Predictions of a model fitted to DFT for possibly hypothetical materials:

Calculations on N-Lu glass (37 at.% Lu, balance N, 2.686 g/cm3) with ML-r2SCAN with HSE06's shift (remark: a learned potential made the glass; this method failed a lab check) yield a refractive index at 633 nm of 2.66. Calculations on amorphous Al96Ti4 oxide with ML-r2SCAN with HSE06's shift (remark: a learned potential made the glass; this method failed a lab check) yield a refractive index at 633 nm of 1.709. Calculations on Zr33.2Hf2.5O50.2N14.1 glass with ML-r2SCAN with HSE06's shift (remark: a learned potential made the glass; this method failed a lab check) yield a refractive index at 633 nm of 2.385. Calculations on zirconium zinc silicon oxide glass (Zr0.4Zn0.31Si0.29O1.69) with ML-r2SCAN with HSE06's shift (remark: a learned potential made the glass; this method failed a lab check) yield a refractive index at 633 nm of 1.913.